Approximate values from a learned model for known or invented materials (not simulated directly).

monolayer WSSe (Se side down)/Al(111) was studied in ML-r²SCAN+rVV10, where its unrelaxed interfacial cleavage energy equals 0.38 J/m2.